Estimates, from a fitted model

# ML-estimated direct gap [electron-volts]; ML-estimated highest optical mode frequency [cm^-1]; ML-estimated band gap energy [eV]; ML-estimated bulk modulus B [GPa]
HfO3 5.26, 985, 4.99, 160
CeSmSeF4 3.06, 456, 2.92, 81
CsInO2 3.79, 584, 3.49, 64
HfSbRh 2.12, 203, 1.47, 146
K2Ge2Pt 0.76, 358, 0.68, 32.7
SiAgHgTe3 1.07, 402, 0.92, 31.4
Ca3Ho2Ga2P6 1.27, 358, 1.13, 65
Al4GeC4 2.87, 858, 2.25, 167
Ba0.92Cu0.08ClF 4.25, 348, 4.14, 43.9
Ba2In2S3O2 2.83, 591, 2.82, 56
Cr0.98Sc0.02AgSe2 0.83, 274, 0.52, 58
Ge0.91Ti0.018Fe0.002Bi0.08Te 0.32, 177, 0.60, 35.6
(CH3NH3)3P2Br9 3.87, 2945, 3.11, 10.8
trigonal K2CdI4 (space group P31c) 3.78, 158, 3.65, 10.2
PbS0.3O0.7 1.97, 421, 1.53, 21.6
CaZr4N6 2.06, 717, 2.00, 186
Na2ZnI4 4.22, 196, 4.37, 11.5
orthorhombic antimony sulfochloride (space group Pnma) 2.41, 337, 2.29, 24.4
Eu3Li2Sn2S8 1.95, 362, 1.88, 43.0
RbGa5S6 3.32, 408, 2.85, 28.6
RbNbGeS5 2.04, 488, 1.82, 25.1
Ga3Rh5S12 1.40, 401, 1.15, 110
monoclinic Hg3Te2FBr (space group C2) 2.35, 287, 2.22, 27.0
NaInS1.8Se0.2 3.08, 304, 2.83, 44.9
Ba3BSbN2 1.26, 1501, 1.34, 35.7
Nd0.25Ce0.75N 0.87, 480, 0.92, 137
Pb1.84Co0.16WO5 2.95, 936, 2.94, 48.4
trigonal PbIn6S10 (space group P3_221) 2.49, 349, 1.93, 49.0
AlN3W 2.95, 988, 2.48, 107
Rb2Ta4O11 4.44, 969, 3.91, 120
Al3Sb3Os 0.83, 364, 0.73, 81
Cd2Nb2Bi2O9Cl2 3.77, 749, 3.08, 73